Q: What does ML-r2SCAN+rVV10 with HSE06 band edges give for Mg at the Nd position (Mg(Nd)) in TlNdS2 (R-3m) (remark: further charges may be stable; 4f levels left out)?
A: The charge-state transition level (0/1-) referenced to the VBM is 0.0 eV.

Task: estimate the ML-r2SCAN+rVV10 result for CdAlSiAs3 (Cmc21).
Answer: predicted E_g 1.1 eV

Task: estimate the ML-r2SCAN with HSE06's shift result for tantalum hafnium oxide glass (Ta0.57Hf0.43O2.285) (remark: a learned potential made the glass; this method failed a lab check).
Answer: predicted E_g (Tauc) 4.8 eV

Task: estimate the ML-r2SCAN result for CrGeAl5 (P4/mmm).
Answer: free-carrier plasma frequency 5.5 eV

Q: What does ML-r2SCAN+rVV10 give for P63/mmc Co(0001) on P-4m2 AlInP2(100) [zincblende (110)] (remark: this method failed a lab check)?
A: The work of separation is 2.4 J m-2.

Q: What does ML-r2SCAN give for Lu10Ta8BiB9O50 (P2/m)?
A: The G-modulus is 104 GPa.

Q: What does ML-r2SCAN+U give for BaSrZrTiO5F5 (P1)?
A: The predicted E_g is 1.7 eV.

Task: estimate the ML-r2SCAN result for a (410)-oriented CaRh2O4 surface (Pnma).
Answer: meta-GGA (r2SCAN) adsorption energy for *H -1.2 eV

Q: What does an ML model of the study of adsorption in HSE06+D4 (starting from r2SCAN's structures) give for a (210)-oriented RuRh surface (Im-3m)?
A: The E_ads of CO (HSE06+D4) is -2.4 eV.

Q: What does ML-r2SCAN+D3 give for Se-Te-Si-Ge glass (14 at.% Te, 9 at.% Si and 8 at.% Ge, balance Se) (remark: a learned potential made the glass)?
A: The form. energy is -0.1 eV per atom.

Q: What does ML-HSE06 + SOC give for GaAs0.875P0.125/ZnSe0.625Te0.375 on GaAs(001) (remark: this method failed a lab check)?
A: The barrier height for electrons going from the first layer to the second layer is 0.2 eV.

Q: What does ML-r2SCAN and HSE06 give for Rb2Li2PbO4 (C2/m)?
A: The high-frequency dielectric constant ε_∞ is 3.4.